Machine-learning estimates, not calculations

Si (silicon), zinc at a substitutional site paired with chlorine at an interstitial site by ML-predicted HSE06 -> binding energy (positive if they attract) (Zn_Si(0) + Cl_i(+1) → Zn_Si–Cl_i(+1)) 1.24 eV
alpha-Al2O3 (R-3c), Li on Al's site next to Li on Al's site by ML-HSE06 -> binding energy (positive if they attract) (Li_Al(-1) + Li_Al(-1) → Li_Al–Li_Al(-2)) 0.5 eV
monoclinic hafnia (#14), niobium incorporated on the hafnium sublattice paired with tantalum incorporated on the hafnium sublattice by ML-estimated HSE06 -> binding energy (positive if they attract) (Nb_Hf(-1) + Ta_Hf(-1) → Nb_Hf–Ta_Hf(-2)) -0.07 eV
alpha-quartz SiO2 (P3221), Hf on Si's site next to Na on Si's site by ML-predicted HSE06 -> binding energy (positive if they attract) (Hf_Si(0) + Na_Si(-1) → Hf_Si–Na_Si(-1)) 1.41 eV
β-Si3N4 (P63/m), B on Si's site next to Zn on Si's site by ML-predicted HSE06 -> binding energy (positive if they attract) (B_Si(-1) + Zn_Si(-2) → B_Si–Zn_Si(-3)) -1.05 eV
rutile tin dioxide, carbon incorporated on the oxygen sublattice paired with lanthanum incorporated on the tin sublattice by ML-HSE06 -> binding energy (positive if they attract) (C_O(+2) + La_Sn(-1) → C_O–La_Sn(+1)) 1.34 eV
AlN (aluminum nitride), scandium incorporated on the aluminum sublattice paired with strontium incorporated on the aluminum sublattice by surrogate HSE06 -> binding energy (positive if they attract) (Sc_Al(0) + Sr_Al(+1) → Sc_Al–Sr_Al(+1)) 0.1 eV
wurtzite ZnO (P63mc), Si on O's site next to interstitial Li by estimated HSE06 -> binding energy (positive if they attract) (between neutral defects) 0.33 eV
diamond-cubic Ge (Fd-3m), interstitial H next to interstitial vanadium (V, which isn't a vacancy) by surrogate HSE06 -> binding energy (positive if they attract) (Fermi level at the conduction band's bottom) 1.48 eV
beta-Ga2O3 (C2/m), Mg on Ga's site next to Mn on Ga's site by surrogate HSE06 -> binding energy (positive if they attract) (between neutral defects) 1.44 eV
hexagonal lanthana, arsenic incorporated on the oxygen sublattice paired with strontium incorporated on the lanthanum sublattice by estimated HSE06 -> binding energy (positive if they attract) (As_O(+1) + Sr_La(-1) → As_O–Sr_La(0)) 0.42 eV
InGaZnO$_4$ (IGZO) (#10), vacant zinc site paired with cobalt at an interstitial site, chemically ordered alloy by ML-HSE06 -> binding energy (positive if they attract) (Fermi level at the valence band's top) 1.17 eV
rutile TiO2 (P42/mnm), Mg on Ti's site next to S on O's site by ML-estimated HSE06 -> binding energy (positive if they attract) (Mg_Ti(-2) + S_O(+8) → Mg_Ti–S_O(+6)) 1.37 eV
4H-silicon carbide (#186), nitrogen incorporated on the carbon sublattice paired with copper at an interstitial site by surrogate HSE06 -> binding energy (positive if they attract) (Fermi level at the valence band's top) -0.45 eV
m-zirconium dioxide, sodium incorporated on the zirconium sublattice paired with titanium incorporated on the zirconium sublattice by estimated HSE06 -> binding energy (positive if they attract) (Na_Zr(-3) + Ti_Zr(-1) → Na_Zr–Ti_Zr(-4)) -0.41 eV
fluorite calcium fluoride, lithium incorporated on the calcium sublattice paired with oxygen incorporated on the fluorine sublattice by ML-estimated HSE06 -> binding energy (positive if they attract) (Fermi level at the conduction band's bottom) -0.33 eV
α-quartz germania (#152), tungsten incorporated on the germanium sublattice paired with vanadium at an interstitial site by estimated HSE06 -> binding energy (positive if they attract) (W_Ge(0) + vanadium_i(-1) → W_Ge–vanadium_i(-1)) 1.27 eV
tetragonal STO (#140), gallium incorporated on the strontium sublattice paired with hydrogen at an interstitial site by surrogate HSE06 -> binding energy (positive if they attract) (between neutral defects) 0.77 eV
c-indium(III) oxide, phosphorus incorporated on the indium sublattice paired with hydrogen at an interstitial site by estimated HSE06 -> binding energy (positive if they attract) (P_In(0) + H_i(+1) → P_In–H_i(+1)) 1.13 eV
CuAu-I ordered InGaAs2 (P-4m2), C on As's site next to Re on Ga's site, an ordered alloy by surrogate HSE06 -> binding energy (positive if they attract) (between neutral defects) 0.85 eV
C (Fd-3m), In on C's site next to Sn on C's site by estimated HSE06 -> binding energy (positive if they attract) (In_C(+1) + Sn_C(0) + h⁺ → In_C–Sn_C(+2)) 2.64 eV
alpha-tin monoxide, arsenic incorporated on the tin sublattice paired with carbon incorporated on the tin sublattice by surrogate HSE06 -> binding energy (positive if they attract) (As_Sn(+1) + C_Sn(0) → As_Sn–C_Sn(+1)) 0.5 eV
zinc-blende Si$_{0.5}$Ge$_{0.5}$, magnesium incorporated on the germanium sublattice paired with a vacant silicon site, chemically ordered alloy by ML-HSE06 -> binding energy (positive if they attract) (between neutral defects) 1.91 eV
2H-molybdenum disulphide (#194), indium incorporated on the molybdenum sublattice paired with fluorine at an interstitial site by ML-predicted HSE06 -> binding energy (positive if they attract) (Fermi level at mid-gap) -0.45 eV